According to ML-r²SCAN shifted to the HSE06 gap, tetragonal MnCu₂GeS₄ in I4̄2m, No. 121 has a RI at 589 nm (along c) of 3.1.
At the ML-r²SCAN+rVV10 shifted to the HSE06 gap level, orthorhombic K₂LiVS₄ (potassium lithium vanadium sulfide) in Fddd, No. 70 shows a RI at 589 nm (along c) of 2.3.
According to ML-r²SCAN+rVV10 shifted to the HSE06 gap, trigonal manganese bromide (MnBr₂) in P3̄m1, No. 164 has a RI at 589 nm (along c) of 2.0.
According to ML-r²SCAN+rVV10 shifted to the HSE06 gap, trigonal SrInAs (strontium indium arsenide) in P3m1, No. 156 has a RI at 589 nm (along c) of 4.0.
According to ML-r²SCAN+U shifted to the HSE06 gap, hexagonal Sr₂W₃O₈ (strontium tungsten oxide) in P6₃mc, No. 186 has a RI at 589 nm (along c) of 2.1.
According to ML-r²SCAN+rVV10 shifted to the HSE06 gap, SrCa2CdSe4 in Cmcm has a RI at 589 nm (along c) of 2.5.
According to ML-r²SCAN+rVV10 shifted to the HSE06 gap, Ba15Ca7ThSb16 in P212121 has a RI at 589 nm (along c) of 3.8.
According to ML-r²SCAN shifted to the HSE06 gap, rhombohedral BaMg₂P₂O₈ in R3̄, No. 148 has a RI at 589 nm (along c) of 1.7.
At the ML-r²SCAN shifted to the HSE06 gap level, monoclinic RaMg₂PtH₈ (radium magnesium platinum hydride) in P2₁/c, No. 14 shows a RI at 589 nm (along c) of 2.2.
At the ML-r²SCAN shifted to the HSE06 gap level, Sr11(CN2)2N6 in P42/mnm shows a RI at 589 nm (along c) of 2.6.
According to ML-r²SCAN shifted to the HSE06 gap + SOC, ZnAl2Se4 in I-4 has a RI at 589 nm (along c) of 2.5.
According to ML-r²SCAN shifted to the HSE06 gap, tetragonal Mg₂CaGeS₄ in I4̄2m, No. 121 has a RI at 589 nm (along c) of 2.5.
At the ML-r²SCAN shifted to the HSE06 gap level, rhombohedral CuGa₃O₆ (copper gallium oxide) in R3̄, No. 148 shows a RI at 589 nm (along c) of 2.6.
According to ML-r²SCAN+rVV10 shifted to the HSE06 gap, trigonal Li₂PtI₆ (lithium platinum iodide) in P3̄1m, No. 162 has a RI at 589 nm (along c) of 3.2.
According to ML-r²SCAN shifted to the HSE06 gap, Ag24As7PPtS34 in Cm has a RI at 589 nm (along c) of 3.1.
According to ML-r²SCAN shifted to the HSE06 gap + SOC, orthorhombic CaAl₂O₁₀Nb₂ in Fdd2, No. 43 has a RI at 589 nm (along c) of 2.1.
According to ML-r²SCAN+rVV10 shifted to the HSE06 gap, Na2LiPSe4 in I-4 has a RI at 589 nm (along c) of 2.3.
According to ML-r²SCAN+rVV10 shifted to the HSE06 gap, tetragonal K₃Ge₂Cl₇ in I4/mmm, No. 139 has a RI at 589 nm (along c) of 2.1.
According to ML-r²SCAN shifted to the HSE06 gap, orthorhombic La₃EuO₆ (lanthanum europium oxide) in Cmc2₁, No. 36 has a RI at 589 nm (along c) of 2.0.
According to ML-r²SCAN+rVV10 shifted to the HSE06 gap, monoclinic AgSbH₂I₈ in C2/m, No. 12 has a RI at 589 nm (along c) of 2.6.
According to ML-r²SCAN+rVV10 shifted to the HSE06 gap, NH4K5Sr4Sn5S17 in I-4m2 has a RI at 589 nm (along c) of 2.2.
According to ML-r²SCAN+rVV10 shifted to the HSE06 gap, tetragonal Ga₄GeAs₂Se in I4̄2m, No. 121 has a RI at 589 nm (along c) of 4.1.
According to ML-r²SCAN+rVV10 shifted to the HSE06 gap, monoclinic ordered CaSn₀.₅Ge₀.₅Te₂ in Pm, No. 6 has a RI at 589 nm (along c) of 4.3.
At the ML-r²SCAN shifted to the HSE06 gap + SOC level, orthorhombic K₂PbI₄ (potassium lead iodide) in Cmmm, No. 65 shows a RI at 589 nm (along c) of 2.1.
According to ML-r²SCAN shifted to the HSE06 gap, tetragonal CdBe₄Te₅ (cadmium beryllium telluride) in I4̄, No. 82 has a RI at 589 nm (along c) of 2.8.
According to ML-r²SCAN shifted to the HSE06 gap, orthorhombic rubidium niobate (RbNbO₃) in Cmcm, No. 63 has a RI at 589 nm (along c) of 1.9.
According to ML-r²SCAN shifted to the HSE06 gap, orthorhombic strontium metaantimonate (SrSb₂O₆) in Fddd, No. 70 has a RI at 589 nm (along c) of 1.8.
According to ML-r²SCAN+U shifted to the HSE06 gap, hexagonal YBiO₃ (yttrium bismuth oxide) in P6₃cm, No. 185 has a RI at 589 nm (along c) of 2.2.
At the ML-r²SCAN shifted to the HSE06 gap level, RbAl(NH2)4 in C2221 shows a RI at 589 nm (along c) of 1.6.
According to ML-r²SCAN+U shifted to the HSE06 gap, Sn2Mn3O8 in Pmn21 has a RI at 589 nm (along c) of 2.3.
At the ML-r²SCAN shifted to the HSE06 gap + SOC level, rhombohedral B₃BiO₆ in R3̄, No. 148 shows a RI at 589 nm (along c) of 1.9.
According to ML-r²SCAN shifted to the HSE06 gap, rhombohedral Co₂Na₃S₃ (cobalt sodium sulfide) in R3̄, No. 148 has a RI at 589 nm (along c) of 2.6.